Estimated by a model fitted to DFT

film of ScSe(100) on LaMg2(100) / ML-estimated r2SCAN+rVV10 / work of separation (WoS) 1.04 J/m²
film of ScPt3(100) on Co3O4(100) / ML-estimated r2SCAN+rVV10 (remark: this method failed a lab check: work of separation) / work of separation (WoS) 3.68 J/m²
Au(001) on MgSiN2(100) (β-NaFeO2 structure) / ML-estimated r2SCAN+rVV10 (remark: this method failed its lab check) / interfacial cleavage energy 1.54 J/m²
film of ZrTe2(0001) on BaMoO3(100) / ML-estimated r2SCAN+rVV10 / work of separation (WoS) 0.96 J/m²
film of Ba2Bi2O5(10-1) on PbF2(111) / ML-estimated r2SCAN+rVV10 / work of separation (WoS) 0.5 J/m²
film of ThRh3(100) on LaRh(010) / ML-estimated r2SCAN+rVV10 / work of separation (WoS) 3.6 J/m²
film of Ni3C(01-12) on V3B4(001) / ML-estimated r2SCAN+rVV10 / work of separation (WoS) 5.05 J/m²
film of Ti3InN(111) on ThP(100) / ML-estimated r2SCAN+rVV10 / work of separation (WoS) 2.32 J/m²
film of LaRh(010) on Zr3Te(100) / ML-estimated r2SCAN+rVV10 / work of separation (WoS) 2.05 J/m²
film of Rh2P(100) on Cu3VSe4(110) / ML-estimated r2SCAN+rVV10 (remark: this method failed a lab check: work of separation) / work of separation (WoS) 1.72 J/m²
P63/mmc Ti(0001) on Fm-3m RbI(110) / ML-estimated r2SCAN+rVV10 (remark: this method failed a lab check: work of separation) / work of separation (WoS) 0.6 J/m²
film of MoSe2(0001) on BaTiSi3O9(0001) / ML-estimated r2SCAN+rVV10 / work of separation (WoS) 0.36 J/m²
P-6m2 WC(10-10) on P-3m1 MgAl2C2(0001) / ML-estimated r2SCAN+rVV10 (remark: this method failed a lab check: work of separation) / work of separation (WoS) 2.16 J/m²
film of Sb2S3(100) on AgAlS2(101) / ML-estimated r2SCAN+rVV10 / work of separation (WoS) 0.27 J/m²
film of TiSi2(111) [Fddd] on Ni2B(101) / ML-estimated r2SCAN+rVV10 / work of separation (WoS) 4.15 J/m²
film of Mo2B(211) on FePt(001) / ML-estimated r2SCAN+rVV10 / work of separation (WoS) 5.48 J/m²